AuLaO$_{2}$ (R-3m) by ML-r2SCAN → electronic permittivity by r2SCAN 4.84
SrLaAuTeSe2 (Cmcm) by ML-HSE06 → electronic permittivity 7.09
UCe$_{6}$O$_{15}$ (P3m1) by ML-HSE06 → electronic permittivity 5.67
InAsP (Cmc21) by ML-HSE06 → electronic permittivity 10.3
Li$_{2}$SnF$_{6}$ (lithium hexafluorostannate) (R3m) by ML-r2SCAN0 → electronic permittivity 1.95
Cr$_{4}$NiCdSe$_{8}$ (F-43m) by ML-HSE06 → electronic permittivity 9.9
Zr$_{5}$Bi$_{2}$O$_{13}$ (P2$_{1}$/c) by ML-r2SCAN → electronic permittivity 5.04
ErOF (R-3m) by ML-HSE06 → electronic permittivity 3.13
IrSbS (Pca2$_{1}$) by ML-r2SCAN → electronic permittivity 14.4
YI$_{3}$O$_{9}$ (P2$_{1}$/c) by ML-r2SCAN → electronic permittivity by r2SCAN 3.70
CuSiO$_{3}$ (copper metasilicate) (P2$_{1}$) by ML-r2SCAN → electronic permittivity 3.38
C$_{7}$H$_{4}$CuN$_{4}$O$_{3}$ (Pmn2$_{1}$) by ML-r2SCAN → electronic permittivity 3.18
MgSc$_{2}$S$_{4}$ (magnesium scandium sulfide) (Pnma) by ML-r2SCAN → electronic permittivity by r2SCAN 6.07
BaInIrO6 (P312) by ML-PBEsol+U → electronic permittivity 7.81
CdNa$_{2}$S$_{2}$ (P3m1) by ML-HSE06 → electronic permittivity 4.26
InK$_{3}$Cl$_{6}$ (P-31c) by ML-HSE06 → electronic permittivity 2.43
Cd$_{8}$Mg$_{8}$OTe$_{3}$S$_{12}$ (C2) by ML-r2SCAN → electronic permittivity by r2SCAN 4.98
CrBe$_{5}$Sm$_{3}$P$_{2}$S$_{8}$ (P6$_{3}$) by ML-r2SCAN → electronic permittivity by r2SCAN 7.70
BaGeTeO6 (P312) by ML-r2SCAN → electronic permittivity by r2SCAN 3.23
wurtzstannite copper zinc silicon selenide by ML-r2SCAN → electronic permittivity by r2SCAN 8.1
C16H20O2 (P-1) by ML-HSE06, on the structure from r2SCAN+U → electronic permittivity 2.73
Ba$_{4}$KB$_{3}$N$_{6}$ (Im-3m) by ML-HSE06 → electronic permittivity 3.83
MgZn$_{2}$CaO$_{4}$ (I-42m) by ML-r2SCAN → electronic permittivity by r2SCAN 3.56
AgGaO$_{2}$ (silver gallium oxide) (I-42d) by ML-r2SCANh → electronic permittivity 4.19
SiAs2S4 (C2) by ML-r2SCAN → electronic permittivity by r2SCAN 5.73
PdFe$_{2}$NiO$_{6}$ (P1) by ML-HSE06 → electronic permittivity 7.30
CuBO$_{2}$ (I-42d) by ML-r2SCANh → electronic permittivity 3.95
NiBiIO$_{6}$ (P-31c) by ML-HSE06 → electronic permittivity 4.64
CuCsF$_{3}$ (I4/mcm) by ML-HSE06 → electronic permittivity 2.47
Cu$_{4}$DyAc$_{3}$O$_{10}$ (P-1) by ML-HSE06 → electronic permittivity 4.84
TaO(PO$_{4}$) (tantalum oxyphosphate) (P2$_{1}$2$_{1}$2$_{1}$) by ML-r2SCAN → electronic permittivity 3.47
ZnAgTlGeS$_{4}$ (I-4) by ML-r2SCAN and r2SCAN+rVV10 → electronic permittivity 6.86